Values estimated by a neural network for real and hypothetical materials (not calculations)

HgGa4P4Se (R3m), Mg on Ga's site | ML-r²SCAN with HSE06 band edges (remark: further charges may be stable) | acceptor level (0/−) above Ev: 0.0 eV
Ca3GeS4 (#25), missing S atom | ML-DD-RSH-CAM (remark: further charges may be stable) | acceptor level (0/−) above Ev: 1.9 eV
GeSi7 (#215), Bi atom occupying a Ge lattice site | ML-r²SCAN with HSE06 band edges (remark: further charges may be stable) | acceptor level (0/−) above Ev: 1.2 eV
ZnPdCr2O6 (Cmmm), O vacancy | ML-DD-RSH-CAM (remark: further charges may be stable) | acceptor level (0/−) above Ev: 1.8 eV
ZnTcO3 (#161), Mo atom occupying a Tc lattice site | ML-hybrid DFT (HSE06) (remark: further charges may be stable) | acceptor level (0/−) above Ev: 1.8 eV
boron subarsenide (B6As), Ge atom occupying an As lattice site | ML-hybrid DFT (HSE06) (remark: further charges may be stable) | acceptor level (0/−) above Ev: 0.7 eV
Zr2N2S (P-3m1), C on N's site | ML-r²SCAN with HSE06 band edges (remark: further charges may be stable) | acceptor level (0/−) above Ev: 0.4 eV
Sr2YGaS5 (#36), Ga on the Y site | ML-r²SCAN with HSE06 band edges (remark: further charges may be stable) | acceptor level (0/−) above Ev: 2.6 eV
MgZnS2 (R3m), Mg vacancy | ML-hybrid DFT (HSE06) (remark: further charges may be stable) | acceptor level (0/−) above Ev: 1.3 eV
strontium selenite (#11), C atom occupying an O lattice site | ML-r²SCAN with HSE06 band edges (remark: further charges may be stable) | acceptor level (0/−) above Ev: 3.5 eV
Nb2Se9 (#2), Sb atom occupying a Se lattice site | ML-hybrid DFT (HSE06) (remark: further charges may be stable) | acceptor level (0/−) above Ev: 0.7 eV
C6H11O5N (P1), C on N's site | ML-r²SCAN with HSE06 band edges (remark: further charges may be stable) | acceptor level (0/−) above Ev: 3.8 eV